Task: estimate the ML model of a dielectric-dependent hybrid with spin–orbit coupling result for the interface of BaSnO3 with LaGa0.25Sc0.75O3 (substrate: PrScO3(001)) (remark: this method failed a lab check).
Answer: conduction band offset (LaGa0.25Sc0.75O3 relative to BaSnO3) 3.5 eV